compound, space group, method, hydrostatic bulk modulus [GPa]
CsRb3U4Mo2O20, P-1, ML-r²SCAN, 31
Cs2SiF8, C2/m, ML-r²SCAN, 17
Ti2NbAlFe4Ag, F-43m, ML-r²SCAN, 133
SrPtAuZn2, P-3m1, ML-r²SCAN, 74
SrAlAgHS3, Imma, ML-r²SCAN, 51
V20CuMo7, C2/m, ML-r²SCAN, 203
Y8Ga2In, C2/m, ML-r²SCAN, 49
SrB12O19, P6_3/mmc, ML-r²SCAN, 67